Machine-learning estimates, not calculations

formula; functional; remark; ideal work of separation [J/m²]
NaHoS2(0001) [R-3m] on top of Sr3Ti2O7(001) [I4/mmm]; ML-r2SCAN+rVV10; -; 0.64
ThGe(100) [Fm-3m] on top of AlSb(100) [F-43m]; ML-r2SCAN+rVV10; this method failed a lab check: work of separation; 1.46